Estimates, from a fitted model

ML-estimated band gap [electron-volts]:
Te₃ZnSb = 0.77
CBr₃.₉Cl₀.₁ = 3.66
Mg₀.₁₁Sr₀.₈₉O = 5.54
AsInOZn = 1.00
CsDyS₁.₉₄O₀.₀₆ = 3.59
Ga0.8Sb1.2Se0.3 = 0.59
HfRb₂Cl₆ = 5.25
Pb₀.₃₇₆Hg₀.₀₂₄Ca₀.₃Ba₀.₃SO₄ = 4.89